Predictions of a model fitted to DFT for real and hypothetical materials (not simulated directly)

When Mn₂Cu₃Pd₂Pt₂ (P31m, #157) is calculated with ML-r2SCAN, the intrinsic resistivity at 300 K is 12 uOhm cm.

When Ca₃Au₂Cu₂ (R-3m, #166) is calculated with ML-PBEsol, the intrinsic resistivity at 300 K is 14 uOhm cm.

When BaPtSi₃ (I4mm, #107) is calculated with ML-r2SCAN, the intrinsic resistivity at 300 K is 25 uOhm cm.

When Mg3Ge7 (Cmmm) is calculated with ML-r2SCAN, the intrinsic resistivity at 300 K is 27 uOhm cm.

We ran ML-r2SCAN on BaNi₄B (P6/mmm, #191) and found that its intrinsic resistivity at 300 K is 24 uOhm cm.

When Hf₄As₃ (R-3m, #166) is calculated with ML-r2SCAN, the intrinsic resistivity at 300 K is 52 uOhm cm.

We ran ML-r2SCAN on NbMn₄Rh (F-43m, #216) and found that its intrinsic resistivity at 300 K is 99 uOhm cm.

When VCrFeGa (F-43m, #216) is calculated with ML-r2SCAN, the intrinsic resistivity at 300 K is 43 uOhm cm.

We ran ML-r2SCAN on Lu₃SnS₂ (Immm, #71) and found that its intrinsic resistivity at 300 K is 25 uOhm cm.

When LaCo₂C₂ (I4/mmm, #139) is calculated with ML-r2SCAN, the intrinsic resistivity at 300 K is 27 uOhm cm.

When LiLaPdAl (P4/nmm, #129) is calculated with ML-r2SCAN, the intrinsic resistivity at 300 K is 52 uOhm cm.

When ScTa2Al4 (I4/mmm) is calculated with ML-r2SCAN, the intrinsic resistivity at 300 K is 21 uOhm cm.

When Ca8Pt (C2/m) is calculated with ML-r2SCAN, the intrinsic resistivity at 300 K is 21 uOhm cm.

We ran ML-r2SCAN on Ca₂MgNiIr₂Pt₂ (Fm-3m, #225) and found that its intrinsic resistivity at 300 K is 23 uOhm cm.

When La₃Rh₄Ge₄ (Immm, #71) is calculated with ML-r2SCAN, the intrinsic resistivity at 300 K is 77 uOhm cm.

When PdCo₂S₄ (P2₁/c, #14) is calculated with ML-r2SCAN, the intrinsic resistivity at 300 K is 60 uOhm cm.

We ran ML-PBEsol + SOC on TiNb₄V₃Co₃Pt (Cmcm, #63) and found that its intrinsic resistivity at 300 K is 91 uOhm cm.

We ran ML-r2SCAN on LuPt₂Cu₂Be (Cmmm, #65) and found that its intrinsic resistivity at 300 K is 11 uOhm cm.

We ran ML-r2SCAN on La2NiSi3 (P-62m) and found that its intrinsic resistivity at 300 K is 56 uOhm cm.

When V₅GaCo₃Pd₆ (Pnma, #62) is calculated with ML-r2SCAN, the intrinsic resistivity at 300 K is 76 uOhm cm.

When TaPd₅Au₄ (Pm-3m, #221) is calculated with ML-r2SCAN, the intrinsic resistivity at 300 K is 17 uOhm cm.

We ran ML-r2SCAN on F₃Hg (Pm-3n, #223) and found that its intrinsic resistivity at 300 K is 42 uOhm cm.

When Zr₃NbGe₄ (Pm-3m, #221) is calculated with ML-PBEsol, the intrinsic resistivity at 300 K is 37 uOhm cm.

When La₂PtAu₃Sn₄ (P-4m2, #115) is calculated with ML-r2SCAN, the intrinsic resistivity at 300 K is 29 uOhm cm.